EuY2Si2Ag3Ir (space group P-1); ML-DFT (r2SCAN); ε_2 at 633 nm 16.3